Crystal	Method	Remark	Hole barrier from the first layer into the second [eV]
BaTiO3/LaAlO3 heterojunction on a (001) SrTiO3 substrate	an ML model of a dielectric-dependent hybrid+SOC	this method failed a lab check	0.26
β-Al1.25Ga0.75O3/β-Ga2O3 heterojunction on a (010) β-Al0.75In0.5Ga0.75O3 substrate	an ML model of a dielectric-dependent hybrid+SOC	this method failed a lab check	-0.08
BaTiO3/SrSn0.25Ti0.75O3 heterojunction on a (001) SrTiO3 substrate	an ML model of a dielectric-dependent hybrid+SOC	this method failed a lab check	0.42
K0.5Na0.5Ta0.75Nb0.25O3/LaGa0.5Sc0.5O3 on SrHf0.75Ti0.25O3(001)	an ML model of a dielectric-dependent hybrid+SOC	this method failed a lab check	0.09
Y0.5Bi0.5ScO3/AgTaO3 heterojunction on a (001) KTa0.5Nb0.5O3 substrate	an ML model of a dielectric-dependent hybrid+SOC	this method failed a lab check	0.30
KTaO3/YGaO3 on LaScO3(001)	an ML model of a dielectric-dependent hybrid+SOC	this method failed a lab check	0.09
β-In0.25Ga1.75O3/β-Al1.5In0.5O3 heterojunction on a (010) β-Al1.25In0.25Ga0.5O3 substrate	an ML model of a dielectric-dependent hybrid+SOC	this method failed a lab check	0.22
Ba0.5Pb0.5HfO3/Ba0.5Sr0.5ZrO3 heterojunction on a (001) SrSnO3 substrate	an ML model of a dielectric-dependent hybrid+SOC	this method failed a lab check	0.95
KTaO3/Sr0.5Ca0.5ZrO3 on SrZrO3(001)	an ML model of a dielectric-dependent hybrid+SOC	this method failed a lab check	0.56
Na0.5Ag0.5SbO3/SrSn0.5Ti0.5O3 on YAl0.25Lu0.75O3(001)	an ML model of a dielectric-dependent hybrid+SOC	this method failed a lab check	0.83
KTaO3/Ba0.5Pb0.5Hf0.25Sn0.75O3 heterojunction on a (001) Ba0.5Ca0.5HfO3 substrate	an ML model of a dielectric-dependent hybrid+SOC	this method failed a lab check	-0.04
LaAlO3/LaGa0.25Sc0.75O3 heterojunction on a (001) PbTiO3 substrate	an ML model of a dielectric-dependent hybrid+SOC	this method failed a lab check	0.06
SrZr0.5Sn0.5O3/SrZr0.25Ti0.75O3 on Ba0.5Sr0.5TiO3(001)	an ML model of a dielectric-dependent hybrid+SOC	this method failed a lab check	-0.72
β-Al1.25Lu0.75O3/β-Al0.5In0.25Ga1.25O3 heterojunction on a (−201) β-In0.5Ga1.5O3 substrate	an ML model of a dielectric-dependent hybrid+SOC	this method failed a lab check	-0.11
β-Al1.25In0.25Ga0.5O3/β-Al0.75In0.25GaO3 on β-Ga2O3(−201)	an ML model of a dielectric-dependent hybrid+SOC	this method failed a lab check	-0.18
Sr0.5Pb0.5SnO3/SrHfO3 heterojunction on a (001) PbHfO3 substrate	an ML model of a dielectric-dependent hybrid+SOC	this method failed a lab check	0.90